| formula | space group | case | theory | formation energy [eV] |
|---|---|---|---|---|
| Cu$_3$NiO$_6$ | C2/m | neutral Cu-site vacancy (V$_{\mathrm{Cu}}$), Cu-rich | ML-r2SCAN+U | 3.61 |
| Hf$_6$In$_2$N | Fm-3m | neutral N-site vacancy (V$_{\mathrm{N}}$), N-rich | ML-r²SCAN | 3.65 |